Estimated by a model fitted to DFT

ML-r2SCAN+rVV10 gives a film of Y5Si3 (10-10) on TbTe (100) an ideal work of separation (W_sep) of 1.47 J m⁻².
ML-r2SCAN+rVV10 predicts that a film of B13C2 (01-12) on Ge2ON2 (110) (remark: this method failed a lab check: work of separation) has an ideal work of separation (W_sep) of 3.91 J m⁻².
ML-r2SCAN+rVV10 gives a film of TbAs (100) on SrZn2As2 (10-11) (remark: this method failed a lab check: work of separation) an ideal work of separation (W_sep) of 0.84 J m⁻².
ML-r2SCAN+rVV10 gives a film of TiSi (110) on HfS3 (001) (remark: this method failed a lab check: work of separation) an ideal work of separation (W_sep) of 1.7 J m⁻².
ML-r2SCAN+rVV10 predicts that a film of TiB2 (0001) on Al (100) has an ideal work of separation (W_sep) of 4.23 J m⁻².
ML-r2SCAN+rVV10 gives a film of TiGa3 (101) on CsGeI3 (11-20) (remark: this method failed a lab check: work of separation) an ideal work of separation (W_sep) of 0.95 J m⁻².
ML-r2SCAN+rVV10 predicts that a film of RuIn3 (001) on MgTe2 (100) has an ideal work of separation (W_sep) of 1.59 J m⁻².
ML-r2SCAN+rVV10 gives a film of Na (100) on Fe (111) an ideal work of separation (W_sep) of 1.23 J m⁻².
ML-r2SCAN+rVV10 gives a film of YMg (100) on cubic NbN (100) an ideal work of separation (W_sep) of 2.28 J m⁻².
ML-r2SCAN+rVV10 predicts that a film of Ni2Ge (100) on Hf3Te2 (001) has an ideal work of separation (W_sep) of 1.05 J m⁻².
ML-r2SCAN+rVV10 gives a film of NbSe2 (0001) on CdZnTe2 (100) [zincblende (110)] (remark: this method failed a lab check: work of separation) an ideal work of separation (W_sep) of 0.27 J m⁻².
ML-r2SCAN+rVV10 gives a film of CaF2 (110) on Pb2O3 (100) an ideal work of separation (W_sep) of 1.06 J m⁻².
ML-r2SCAN+rVV10 gives I4/mmm SrGa4(112) on C2/c Li3TaO4(001) (remark: this method failed a lab check: work of separation) an ideal work of separation (W_sep) of 0.81 J m⁻².
ML-r2SCAN+rVV10 gives a film of NiB (010) on PdCu3 (100) an ideal work of separation (W_sep) of 3.15 J m⁻².
ML-r2SCAN+rVV10 gives I4/mmm NbPd3(101) on P-3m1 CaMg2Bi2(10-11) (remark: this method failed a lab check: work of separation) an ideal work of separation (W_sep) of 1.97 J m⁻².
ML-r2SCAN+rVV10 predicts that Pm-3m FeRh(110) on Cmmm Ta5B6(111) has an ideal work of separation (W_sep) of 4.18 J m⁻².
ML-r2SCAN+rVV10 predicts that Sb (0001) on diamond-type C (001) (remark: this method failed its lab check) has a separation work of 0.6 J m⁻².
ML-r2SCAN+rVV10 gives a film of TaSi2 (0001) on MgGeP2 (110) (remark: this method failed a lab check: work of separation) an ideal work of separation (W_sep) of 1.88 J m⁻².
ML-r2SCAN+rVV10 predicts that a film of AcOCl (001) on SrMg2N2 (0001) has an ideal work of separation (W_sep) of 0.22 J m⁻².
ML-r2SCAN+rVV10 predicts that a film of HfSi (001) on Ca4Sb2O (001) (remark: this method failed a lab check: work of separation) has an ideal work of separation (W_sep) of 0.99 J m⁻².
ML-r2SCAN+rVV10 gives Pm-3m ScAl3(100) on Fm-3m HoTe(100) an ideal work of separation (W_sep) of 1.27 J m⁻².
ML-r2SCAN+rVV10 predicts that a film of V (110) on MoSi2 (101) has an ideal work of separation (W_sep) of 4.62 J m⁻².
ML-r2SCAN+rVV10 gives Pm-3m K3OI(100) on Cmce Bi2TeO6(010) an ideal work of separation (W_sep) of 1.85 J m⁻².
ML-r2SCAN+rVV10 predicts that a film of Ni (111) on TiSb2 (101) has an ideal work of separation (W_sep) of 3.04 J m⁻².
ML-r2SCAN+rVV10 predicts that a film of Ti3Ge (110) on HfSi (001) has an ideal work of separation (W_sep) of 2.98 J m⁻².
ML-r2SCAN+rVV10 predicts that a film of TaSi2 (10-10) on K (110) has an ideal work of separation (W_sep) of 1.15 J m⁻².
ML-r2SCAN+rVV10 predicts that a film of NaCl (100) on PrOBr (001) has an ideal work of separation (W_sep) of 0.35 J m⁻².
ML-r2SCAN+rVV10 gives a film of Ba2PbO4 (110) on CsBr (110) an ideal work of separation (W_sep) of 0.42 J m⁻².
ML-r2SCAN+rVV10 predicts that a film of RbLuSe2 (10-14) on ZnSnSb2 (110) has an ideal work of separation (W_sep) of 0.46 J m⁻².
ML-r2SCAN+rVV10 gives P42/mnm IrO2(110) on Pm-3m LaZn(110) an ideal work of separation (W_sep) of 4.28 J m⁻².
ML-r2SCAN+rVV10 predicts that F-43m NiMnSb(100) on I4/m Nb4N5(001) has an ideal work of separation (W_sep) of 2.47 J m⁻².
ML-r2SCAN+rVV10 gives a film of W2C (010) on TlCl (110) (remark: this method failed a lab check: work of separation) an ideal work of separation (W_sep) of 1.55 J m⁻².